Values estimated by a neural network for materials that may not exist

At the ML-r2SCAN+rVV10 and r2SCAN level, Cd2OSe [P3m1] shows a total integrated IR intensity of 1671 km/mol. At the ML-r2SCAN+rVV10 and r2SCAN level, monoclinic CoPS<sub>4</sub> [C2/c] shows a total integrated IR intensity of 1877 km/mol. At the ML-r2SCAN+rVV10 and r2SCAN level, tetragonal Mg<sub>2</sub>TeSe [I-42d] shows a total integrated IR intensity of 1099 km/mol. According to ML-r²SCAN, triclinic Hf<sub>2</sub>BeInCuS<sub>8</sub> [P-1] has a total integrated IR intensity of 5608 km/mol. According to ML-r²SCAN, LaGa3(BO3)4 [R32] has a total integrated IR intensity of 17346 km/mol. At the ML-r²SCAN level, AcTiNbO6 [Pna21] shows a total integrated IR intensity of 15678 km/mol. According to ML-r²SCAN, monoclinic Sr<sub>3</sub>Be<sub>2</sub>O<sub>5</sub> [P2<sub>1</sub>/c] has a total integrated IR intensity of 6450 km/mol. According to ML-r2SCAN+rVV10 and r2SCAN, monoclinic Sr<sub>3</sub>Mg<sub>4</sub>Te<sub>6</sub>Se<sub>3</sub> [P2<sub>1</sub>/c] has a total integrated IR intensity of 3478 km/mol.